Estimated by a model fitted to DFT

With surrogate r2SCAN+rVV10, we obtain for ZrC (100) covered by NiSi (011) a work per unit area to separate the interface into two free surfaces of 2.69 J m-2.
With surrogate r2SCAN+rVV10, we obtain for La2O2Te (101) covered by LaPb3 (110) (remark: this method failed a lab check: work of separation) a work per unit area to separate the interface into two free surfaces of 0.97 J m-2.
With surrogate r2SCAN+rVV10, we obtain for Ho (10-10) covered by tetragonal YSi2 (001) a work per unit area to separate the interface into two free surfaces of 2.96 J m-2.
Calculations on a Co (0001) coating on Ta-terminated TaN (0001) (ε-TaN type) with surrogate r2SCAN+rVV10 (remark: this method has passed no lab check, and failed one on pairs that react) yield a reversible work per unit area to separate the interface into two free surfaces of 5.69 J m-2.
Calculations on Ti2InN (0001) covered by PrHg (110) with surrogate r2SCAN+rVV10 yield a work per unit area to separate the interface into two free surfaces of 2.71 J m-2.
Calculations on a CuPd (110) coating on rock salt-structured BaO (110) with surrogate r2SCAN+rVV10 (remark: this method failed a lab check: a work of adhesion's change between two substrates) yield a reversible work per unit area to separate the interface into two free surfaces of 1.36 J m-2.
Calculations on NbPd3 (112) covered by TiB2 (10-11) with surrogate r2SCAN+rVV10 yield a work per unit area to separate the interface into two free surfaces of 3.63 J m-2.
With surrogate r2SCAN+rVV10, we obtain for YPtSb (100) covered by Ni5Ge3 (100) (remark: this method failed a lab check: work of separation) a work per unit area to separate the interface into two free surfaces of 2.6 J m-2.
Calculations on SrF2 (110) covered by NdTe (100) with surrogate r2SCAN+rVV10 (remark: this method failed a lab check: work of separation) yield a work per unit area to separate the interface into two free surfaces of 0.41 J m-2.
Calculations on a Pb (111) coating on rock salt-structured ZrN (110) with surrogate r2SCAN+rVV10 (remark: this method has passed no lab check, and failed one on pairs that react) yield a reversible work per unit area to separate the interface into two free surfaces of 1.77 J m-2.
Calculations on LiNbO2 (0001) covered by LaPb3 (100) with surrogate r2SCAN+rVV10 (remark: this method failed a lab check: work of separation) yield a work per unit area to separate the interface into two free surfaces of 0.76 J m-2.
Calculations on Fm-3m Ir2P(111) on P21/m PbTi3O7(001) with surrogate r2SCAN+rVV10 (remark: this method failed a lab check: work of separation) yield a work per unit area to separate the interface into two free surfaces of 1.3 J m-2.
Calculations on Mo2GaC (0001) covered by Fe (100) with surrogate r2SCAN+rVV10 yield a work per unit area to separate the interface into two free surfaces of 5.01 J m-2.
Calculations on Ac (111) covered by WSi2 (110) with surrogate r2SCAN+rVV10 yield a work per unit area to separate the interface into two free surfaces of 2.75 J m-2.
Calculations on a La (001) coating on O-terminated delafossite-structured PdCoO2 (0001) with surrogate r2SCAN+rVV10 (remark: this method has passed no lab check, and failed one on pairs that react) yield a reversible work per unit area to separate the interface into two free surfaces of 5.23 J m-2.
With surrogate r2SCAN+rVV10, we obtain for RbF (100) covered by Mo3Ge (100) (remark: this method failed a lab check: work of separation) a work per unit area to separate the interface into two free surfaces of 0.76 J m-2.
Calculations on AlB2 (0001) covered by NiAs (10-10) with surrogate r2SCAN+rVV10 yield a work per unit area to separate the interface into two free surfaces of 1.82 J m-2.
Calculations on CsAu (110) covered by Ti2O (10-10) with surrogate r2SCAN+rVV10 (remark: this method failed a lab check: work of separation) yield a work per unit area to separate the interface into two free surfaces of 1.61 J m-2.
With surrogate r2SCAN+rVV10, we obtain for P63mc AlN(10-10) on I-42m Ag2BaGeS4(001) a work per unit area to separate the interface into two free surfaces of 1.02 J m-2.
Calculations on Fm-3m Cs2ZrCl6(111) on I41/amd ThSiO4(100) with surrogate r2SCAN+rVV10 yield a work per unit area to separate the interface into two free surfaces of 0.58 J m-2.
With surrogate r2SCAN+rVV10, we obtain for ZnO (0001)A covered by Sn (110) (remark: this method failed a lab check: work of separation) a work per unit area to separate the interface into two free surfaces of 1.81 J m-2.
With surrogate r2SCAN+rVV10, we obtain for a Ce (001) coating on C (111) (diamond type) (remark: this method failed its lab check) a reversible work per unit area to separate the interface into two free surfaces of 2.12 J m-2.
Calculations on Nb5N6 (10-10) covered by In (110) with surrogate r2SCAN+rVV10 yield a work per unit area to separate the interface into two free surfaces of 2.14 J m-2.
Calculations on an AgMg (110) coating on TiO2 (101) (anatase type) with surrogate r2SCAN+rVV10 (remark: this method failed a lab check: a work of adhesion's change between two substrates) yield a reversible work per unit area to separate the interface into two free surfaces of 0.98 J m-2.